crystal & space group & functional & remark & result \\
\hline
hexagonal K3Ta7O19 (potassium tantalum oxide) & P6_3/m, no. 176 & ML-r2SCAN+rVV10 & - & predicted band-gap energy 3.48 eV \\
AlSb0.3125As0.6875/Al0.5In0.5As heterostructure on a (001) InP substrate & - & ML-HSE06 + spin-orbit coupling & this method failed a lab check & CBO (In0.5Al0.5As relative to AlAs0.6875Sb0.3125) -0.26 eV \\